ML-HSE06 with spin–orbit coupling predicts that SiGe (50% Ge)/InAlAs (12.5% In), coherently strained to (001)-oriented AlAs₀.₅₆₂₅P₀.₄₃₇₅ (remark: this method failed a lab check) has an electron barrier from the first layer into the second of 0.04 eV.

ML-HSE06 with spin–orbit coupling gives AlSb/In₀.₁₈₇₅Al₀.₃₁₂₅Ga₀.₅P, coherently strained to (001)-oriented InP₀.₅₆₂₅Sb₀.₄₃₇₅ (remark: this method failed a lab check) an electron barrier from the first layer into the second of -0.94 eV.

ML-HSE06 with spin–orbit coupling predicts that ZnS₀.₃₁₂₅Se₀.₁₈₇₅Te₀.₅/In₀.₆₂₅Al₀.₃₇₅As₀.₆₈₇₅P₀.₃₁₂₅, coherently strained to (001)-oriented InP (remark: this method failed a lab check) has an electron barrier from the first layer into the second of -0.40 eV.

ML-HSE06 with spin–orbit coupling predicts that InGaAs (75% In)/Al₀.₆₂₅Ga₀.₃₇₅As₀.₅₆₂₅P₀.₄₃₇₅, coherently strained to (001)-oriented GaAs (remark: this method failed a lab check) has an electron barrier from the first layer into the second of 0.66 eV.

ML-HSE06 with spin–orbit coupling gives In₀.₉₃₇₅Al₀.₀₆₂₅As₀.₈₇₅Sb₀.₁₂₅/In₀.₃₁₂₅Al₀.₃₇₅Ga₀.₃₁₂₅Sb, coherently strained to (001)-oriented InAs (remark: this method failed a lab check) an electron barrier from the first layer into the second of 1.12 eV.

ML-HSE06 with spin–orbit coupling gives InAlP (62.5% In)/GaAsSb (56.25% Sb), coherently strained to (001)-oriented GaAs (remark: this method failed a lab check) an electron barrier from the first layer into the second of -0.09 eV.

ML-HSE06 with spin–orbit coupling gives Si₀.₂₁₈₇₅Ge₀.₇₅Sn₀.₀₃₁₂₅/InAlP (50% In), coherently strained to (001)-oriented GaAs (remark: this method failed a lab check) an electron barrier from the first layer into the second of 0.05 eV.

ML-HSE06 with spin–orbit coupling gives In₀.₇₅Al₀.₂₅As₀.₈₇₅Sb₀.₁₂₅/In₀.₅₆₂₅Ga₀.₄₃₇₅As₀.₈₁₂₅P₀.₁₈₇₅, coherently strained to (001)-oriented InP (remark: this method failed a lab check) an electron barrier from the first layer into the second of -0.10 eV.

ML-HSE06 with spin–orbit coupling gives AlAsP (25% P)/Zn₀.₄₃₇₅Cd₀.₅₆₂₅S₀.₆₈₇₅Se₀.₃₁₂₅, coherently strained to (001)-oriented Al₀.₈₁₂₅Ga₀.₁₈₇₅As (remark: this method failed a lab check) an electron barrier from the first layer into the second of -0.49 eV.

ML-HSE06 with spin–orbit coupling gives InAsSb (6.25% Sb)/CdMgSe (12.5% Cd), coherently strained to (001)-oriented GaSb (remark: this method failed a lab check) an electron barrier from the first layer into the second of 1.19 eV.

ML-HSE06 with spin–orbit coupling gives ZnSSe (56.25% Se)/InAlP (75% In), coherently strained to (001)-oriented GaAs (remark: this method failed a lab check) an electron barrier from the first layer into the second of 0.02 eV.

ML-HSE06 with spin–orbit coupling gives CdSe/CdS0.375Te0.625 on InP(001) (remark: this method failed a lab check) an electron barrier from the first layer into the second of 0.38 eV.

ML-HSE06 with spin–orbit coupling gives Zn0.4375Cd0.5625Se/ZnSe on In0.75Al0.25As(001) (remark: this method failed a lab check) an electron barrier from the first layer into the second of 0.38 eV.

ML-HSE06 with spin–orbit coupling gives ZnS0.3125Se0.6875/GaAs0.3125P0.6875 on GaAs(001) (remark: this method failed a lab check) an electron barrier from the first layer into the second of 0.08 eV.

ML-HSE06 with spin–orbit coupling gives AlAsP (87.5% P)/GaAsP (25% P), coherently strained to (001)-oriented In₀.₂₅Al₀.₇₅P (remark: this method failed a lab check) an electron barrier from the first layer into the second of 0.53 eV.

ML-HSE06 with spin–orbit coupling predicts that AlSb/InAsP (93.75% P), coherently strained to (001)-oriented InP (remark: this method failed a lab check) has an electron barrier from the first layer into the second of -0.60 eV.

ML-HSE06 with spin–orbit coupling gives InAs0.1875P0.8125/GaAs on GaAs(001) (remark: this method failed a lab check) an electron barrier from the first layer into the second of 0.23 eV.

ML-HSE06 with spin–orbit coupling predicts that InGaP (43.75% In)/Al₀.₈₇₅Ga₀.₁₂₅As₀.₄₃₇₅Sb₀.₅₆₂₅, coherently strained to (001)-oriented GaAs (remark: this method failed a lab check) has an electron barrier from the first layer into the second of -0.10 eV.

ML-HSE06 with spin–orbit coupling predicts that In0.25Al0.75P/Ge on Si(001) (remark: this method failed a lab check) has an electron barrier from the first layer into the second of 0.29 eV.

ML-HSE06 with spin–orbit coupling gives InP/InAsP (81.25% P), coherently strained to (001)-oriented InAs₀.₈₁₂₅Sb₀.₁₈₇₅ (remark: this method failed a lab check) an electron barrier from the first layer into the second of -0.07 eV.

ML-HSE06 with spin–orbit coupling gives AlAsSb (50% Sb)/Al₀.₁₂₅Ga₀.₈₇₅As₀.₈₁₂₅Sb₀.₁₈₇₅, coherently strained to (001)-oriented In₀.₃₇₅Ga₀.₆₂₅As (remark: this method failed a lab check) an electron barrier from the first layer into the second of -0.36 eV.

ML-HSE06 with spin–orbit coupling predicts that ZnMgSe (43.75% Zn)/AlSb, coherently strained to (110)-oriented Hg₀.₃₁₂₅Mg₀.₆₈₇₅S (remark: this method failed a lab check) has an electron barrier from the first layer into the second of 0.01 eV.

ML-HSE06 with spin–orbit coupling gives In₀.₁₂₅Ga₀.₈₇₅As₀.₁₈₇₅Sb₀.₈₁₂₅/ZnTe, coherently strained to (110)-oriented AlAs₀.₁₈₇₅Sb₀.₈₁₂₅ (remark: this method failed a lab check) an electron barrier from the first layer into the second of 0.90 eV.

ML-HSE06 with spin–orbit coupling predicts that InAs/AlAs0.0625Sb0.9375 on InP(001) (remark: this method failed a lab check) has an electron barrier from the first layer into the second of 1.06 eV.